Estimates, from a fitted model

Columns: ML-estimated lattice constant a [Å]; ML-estimated formation enthalpy per atom [eV/atom]; ML-estimated thermal conductivity [W/(m K)]
Sr3.17Dy0.83Bi3 (space group I-43d) = 9.93 -1.0 0.85
Bi$_{6}$Co$_{4}$O$_{24}$Te$_{3}$ (space group R$\bar{3}$c, No. 167) = 6.70 -1.3 2.17
Ca$_{3}$Ge$_{4}$Nb$_{6}$S$_{26}$ (space group P$\bar{6}$2m, No. 189) = 8.77 -1.0 1.47
Co$_{0.31}$Fe$_{0.69}$ (space group P6$_{3}$/mmc, No. 194) = 2.995 -0.08 97
Ge0.82Sb0.18Au (space group P63/mmc) = 4.961 -0.03 21.7
BrMoO (space group P4/nmm, No. 129) = 4.011 -1.4 6.9
GaHNi (space group P6$_{3}$mc, No. 186) = 3.464 -0.20 34.1
AlAu$_{2}$Ce$_{2}$ (space group P4/mbm, No. 127) = 8.05 -0.72 6.8
Au$_{3}$Ga$_{8}$Sr$_{14}$ (space group R$\bar{3}$, No. 148) = 10.40 -0.48 2.17
LuAgSe2 (space group R-3m) = 4.674 -1.3 1.04
Ag$_{10}$Fe$_{2}$S$_{13}$Sb$_{4}$ (space group I$\bar{4}$3m, No. 217) = 10.20 -0.26 0.315
Mn$_{5}$Pd$_{4}$Sb$_{4}$ (space group I4/m, No. 87) = 6.78 -0.42 12.4
Fe4RuP12 (space group Im-3) = 7.30 -0.50 15.6
O$_{2}$TeYb$_{2}$ (space group P$\bar{3}$m1, No. 164) = 3.822 -2.9 2.75
CaPdSi$_{3}$ (space group I4mm, No. 107) = 4.196 -0.53 27.7
In$_{6}$Pb$_{4}$Sr (space group I$\bar{4}$2m, No. 121) = 9.34 -0.16 10.5